Output of a DFT surrogate for materials that may not exist:

With ML-DFT-r2SCAN, we obtain for the (0 1 0) ordered In0.5GaAl0.5O3 surface (C2/c, monoclinic) (from the bulk band edges) an ionization energy of 7.36 eV. With ML-DFT-HSE06, we obtain for the (01-12) ZrRuF6 surface (R-3m, rhombohedral) (from the bulk band edges) an ionization energy of 6.73 eV. With ML-DFT-HSE06, we obtain for the (01-11) AgMg2GaSe4 surface (P-3, trigonal) (from the bulk band edges) an ionization energy of 6.17 eV. Calculations on the (0001) Na3Tl3PdO8 surface (R-3m, rhombohedral) (from the bulk band edges) with ML-DFT-HSE06 yield an ionization energy of 4.31 eV. With ML-DFT-r2SCAN, we obtain for the (2 0 -1) CaSb2F8 surface (C2, monoclinic) (from the bulk band edges) an ionization energy of 7.70 eV. With ML-DFT-HSE06, we obtain for the (110) surface of Ca2PdO3 (Immm) (from the bulk band edges) an ionization energy of 5.15 eV. Calculations on the (0 0 1) SeO2(NO3)2 surface (P2_1/c, monoclinic) (from the bulk band edges) with ML-r2SCAN+rVV10 yield an ionization energy of 8.75 eV. With ML-DFT-HSE06, we obtain for the (7 1 -1) Ga4HfO8 surface (C2/m, monoclinic) (from the bulk band edges) an ionization energy of 8.99 eV. With ML-DFT-HSE06, we obtain for the (0001) SrMg2As2 surface (P-3m1, trigonal) (from the bulk band edges) an ionization energy of 4.09 eV. Calculations on the (2 0 -1) ordered Ge0.5Si2.5As2 surface (C2/m, monoclinic) (from the bulk band edges) with ML-DFT-r2SCAN yield an ionization energy of 5.07 eV. With ML-DFT-HSE06, we obtain for the (1 0 0) PtSe2 surface (Pbca, orthorhombic) (from the bulk band edges) an ionization energy of 5.51 eV. With ML-DFT-HSE06, we obtain for the (1 0 1) CaCu2O4 surface (I4_1/a, tetragonal) (from the bulk band edges) an ionization energy of 6.16 eV. With ML-DFT-HSE06, we obtain for the (0 0 1) MgCrF5 surface (C2/c, monoclinic) (from the bulk band edges) an ionization energy of 9.51 eV. Calculations on the (1 1 0) Pb2ZrO6 surface (Pbcn, orthorhombic) (from the bulk band edges) with ML-DFT-r2SCAN yield an ionization energy of 7.51 eV. Calculations on the (0 0 1) Y4CrOS6 surface (Pmn2_1, orthorhombic) (from the bulk band edges) with ML-DFT-r2SCAN yield an ionization energy of 4.78 eV. Calculations on the (11-20) surface of ZnAlAsTe (R3m) (from the bulk band edges) with ML-DFT-HSE06 yield an ionization energy of 5.58 eV.